crystal  symmetry  system  theory  remark  result
amorphous Al80Si15La5 oxide  -  -  ML-r²SCAN+rVV10  a learned potential made the glass  energy of formation from the elements -3.22 eV per atom
AgZn2InS4  I-42m  Co on Zn's site, in the growth that favours it most  ML-r²SCAN with HSE06 band edges  further charges may be stable  midgap formation energy 0.04 eV
BaLi₃P₂  C2/m  -  ML-r²SCAN+rVV10  -  average electron effective mass 0.61 m0
ReMoP₂  Pmc2₁  -  ML-r2SCAN  without LO-TO splitting  ω_max(Γ) 460 cm⁻¹
Ga₅P₃Se₃  Pmm2  arsenic at the selenium position (As(Se))  ML-HSE06  further charges may be stable  (0/−) defect level above the top of the valence band 0.43 eV
CdSrO2  Pna21  Bi on Cd's site  ML-HSE06  further charges may be stable  (+/0) defect level above the top of the valence band 2.60 eV
LaW2As5  P21/m  -  ML-r²SCAN+rVV10  -  bulk modulus B 117 GPa
In₃Li₃P₂S₁₀  P2₁/m  -  ML-r2SCAN  -  optical dielectric constant calculated with r2SCAN 5.60
C₃H₆NNaO₄  P2₁/c  (141)-oriented surface, from the bulk band edges  ML-HSE06  -  ionisation energy 7.02 eV
orthorhombic Pd₂B (010) on tetragonal Pt₃Ge (211)  -  -  ML-r²SCAN+rVV10  this method failed a lab check  ideal work of separation (W_sep) 2.90 J/m^2
InP/In0.375Ga0.625As on GaAs0.8125Sb0.1875(001)  -  -  ML-HSE06 + SOC  this method failed a lab check  electron barrier from InP into In₀.₃₇₅Ga₀.₆₂₅As -0.22 eV
SnAl₂CaAs₄  I4̄2m  -  ML-r²SCAN+rVV10  -  enthalpy of formation -0.50 eV per atom
amorphous SiO₂/HfO₂ gate stack with 75% Po–25% Nb oxide dipole layer  -  -  ML-r2SCAN  a learned potential made the glass; this method failed a lab check; the HfO2 is largely crystalline  threshold voltage shift -0.855 V
amorphous Sb74Zn26 oxide  -  -  ML-r2SCAN  a learned potential made the glass  predicted band gap (tail states included) 2.38 eV
NiAsSe₃ bilayer  -  -  ML-r²SCAN+rVV10  this method failed a lab check  work of adhesion (W_ad) 0.311 J/m^2
V3Zn9S15O  P21  (001) surface, from the bulk band edges  ML-r2SCAN  -  ionisation energy 5.78 eV